These calculated values have been blurred a little, so none is exact

| Crystal | Space group | Case | Functional | Remark | Result |
|---|---|---|---|---|---|
| 4H-SiC | - | interstitial N atom and substitutional P on the Si site on neighbouring sites | approximate HSE06 | - | transition level for +1/0 relative to the VBM 0.69 eV |
| α-Al2O3 | R-3c | C on Al's site next to La on Al's site | approximate HSE06 | - | location of ε(+2/+1) above the valence band edge 1.63 eV |
| monoclinic HfO2 | - | F on O's site next to Sr on Hf's site | approximate HSE06 | the host may rearrange around F_O–Sr_Hf(+2); a lower state of F_O–Sr_Hf(+2) may be missing; the host may rearrange around F_O–Sr_Hf(+1) | ε(+2/+1) measured down from the conduction band edge 5.16 eV |
| zinc-blende GaAs | - | In on Ga's site next to Zn on Ga's site | approximate HSE06 | - | binding energy (positive if they attract) (Fermi level at mid-gap) 0.26 eV |
| rhombohedral LaAlO3 | R-3c | F_O substitution next to a Sr atom occupying a La site | approximate HSE06 | - | defect-pair binding energy for F_O(+1) + Sr_La(0) → F_O–Sr_La(+1) 0.29 eV |
| silicon | - | Au on the Si sublattice in the first coordination shell of Se on the Si sublattice | approximate HSE06 | - | fixed-charge binding energy for Au_Si(0) + Se_Si(+2) → Au_Si–Se_Si(+2) 1.12 eV |
| α-quartz SiO2 | P3221 | carbon in place of one oxygen atom paired with gallium at a silicon site | approximate HSE06 | C_O–Ga_Si can rearrange into a lower defect | binding energy (attraction positive) for C_O(-1) + Ga_Si(-1) → C_O–Ga_Si(-2) -0.13 eV |
| wurtzite GaN | - | O on N's site next to O on N's site | approximate HSE06 | - | binding energy (positive if they attract) (Fermi level at the conduction band's bottom) -0.27 eV |
| cubic In2O3 | - | Mo_In substitution paired with Sn on the In site | approximate HSE06 | - | binding energy (attraction positive) for Mo_In(+3) + Sn_In(+1) → Mo_In–Sn_In(+4) -1.35 eV |
| beta-Si3N4 | - | complex of magnesium replacing a silicon atom and substitutional magnesium on the silicon sublattice | approximate HSE06 | Mg_Si–Mg_Si(-4) may not be converged | -3/-4 level relative to the VBM 2.85 eV |
| bulk 2H-MoS2 | - | nearest-neighbour pair of N substituting for S and N occupying one S site | approximate HSE06 | - | pair binding energy (N_S(0) + N_S(0) → N_S–N_S(0)) 0.68 eV |
| InGaZnO4 | P2/m | complex of W replacing an In atom and a Zn vacancy, an ordered alloy | approximate HSE06 | W_In(+3) may not be converged | complex binding energy for total charge +1 2.53 eV |
| rutile TiO2 | P42/mnm | H interstitial paired with one H atom in an interstitial position at nearest-neighbour distance | approximate HSE06 | sensitive to the host's soft mode | binding energy (positive if they attract) (H_i(+1) + H_i(+1) → H_i–H_i(+2)) 0.01 eV |
| TiC | Fm-3m | W migration by the vacancy mechanism, rock-salt, on Ti's site, paired with a vacancy of Ti | approximate r2SCAN | The C atoms round a vacancy of Ti can bond to each other in many ways, of which a search meets only some | migration enthalpy (in all three dimensions) 6.67 eV |
| β-Ga2O3 | C2/m | first-neighbour pair formed by Zr substituting for Ga and Ca on the Ga sublattice | approximate HSE06 | - | binding energy (positive if they attract) (Fermi level at mid-gap) 0.63 eV |
| zircon-type HfSiO4 | - | Si on Hf's site next to a vacancy of Hf | approximate HSE06 | the host may rearrange around Si_Hf–v_Hf(+1) | (+1/0) level measured from the valence band maximum 1.05 eV |
| wurtzite AlN | - | Hf_Al-Hf_Al complex | approximate HSE06 | - | position of the 0/-1 level above the VBM 4.84 eV |
| HfZrO4 | Pc | Ga substituting for Hf and a vacancy on the O sublattice on neighbouring sites, an ordered alloy | approximate HSE06 | - | Fermi-level-dependent binding energy at mid-gap 1.15 eV |
| ZnSe | - | interstitial Hf atoms, q = +4, zinc-blende | approximate r2SCAN | In r2SCAN a form with the displaced host atom further from the guest, or the host further rearranged, lies up to 0.1 eV below the lowest compact form | kinetic barrier to long-range diffusion (in all three dimensions) 0.54 eV |
| monoclinic ZrO2 | P21/c | Cl on O's site next to Sr on Zr's site | approximate HSE06 | the host may rearrange around Cl_O(+3); the host may rearrange around Sr_Zr(0) | fixed-charge binding energy for Cl_O(+3) + Sr_Zr(0) → Cl_O–Sr_Zr(+3) 1.65 eV |
| CaF2 | Fm-3m | one La atom in place of a host Ca atom and the Ca monovacancy side by side | approximate HSE06 | the host may rearrange around La_Ca–v_Ca(+2); a lower state of La_Ca–v_Ca(+2) may be missing; the host may rearrange around v_Ca(+1); a lower state of v_Ca(+1) may be missing | binding energy of the complex formed via La_Ca(+1) + v_Ca(+1) → La_Ca–v_Ca(+2) -0.34 eV |
| C | Fd-3m | complex of substitutional Ge on the C sublattice and interstitial C | approximate HSE06 | - | binding energy (positive if they attract) (between neutral defects) 1.17 eV |
| bixbyite Y2O3 | - | F on O's site next to N on O's site | approximate HSE06 | F_O–N_O(+5) may not be converged | charge-conserving binding energy for F_O(+1) + N_O(+4) → F_O–N_O(+5) -1.64 eV |
| zinc-blende GaSb | - | 0 state of interstitially diffusing O | approximate r2SCAN | - | kinetic barrier to long-range diffusion (in all three dimensions) 1.27 eV |